Q: What does ML-r2SCAN give for the (011) surface of NaCrP2S6 (Fdd2)?
A: The adsorption energy of H by r2SCAN is 0.3 eV.

Q: What does an ML model of the study of adsorption in HSE06+D4 (starting from r²SCAN's structures) give for a (130)-oriented surface of Ti₄SnN₂ (Cmcm, #63)?
A: The adsorption energy of Cl by HSE06+D4 is -2.7 eV.

Task: estimate the ML-r2SCAN result for the (010) surface of GeVO4 (Cmmm).
Answer: adsorption energy of OH by r2SCAN 0.3 eV

Q: What does an ML model of the study of adsorption in HSE06+D4 (starting from r²SCAN's structures) give for a (111̄)-oriented surface of Sc₂O₂(O₂) (C2/m, #12)?
A: The adsorption energy of O by HSE06+D4 is 2.7 eV.

Task: estimate the ML-RPBE result for a (410)-oriented surface of Ta₅P₃ (Pnma, #62).
Answer: adsorption energy of OH by RPBE -1.7 eV

Task: estimate the ML-r2SCAN result for a (331)-oriented surface of Co₂FeGe (Fm3̄m, #225).
Answer: adsorption energy of H by r2SCAN -0.7 eV

Q: What does ML-r2SCAN give for a (110)-oriented surface of Ti₄VC₅ (Fm3̄m, #225)?
A: The adsorption energy of H by r2SCAN is -0.8 eV.

Q: What does ML-r2SCAN give for the (011) surface of V3Mo2O12 (Pbcn)?
A: The adsorption energy of H by r2SCAN is -0.6 eV.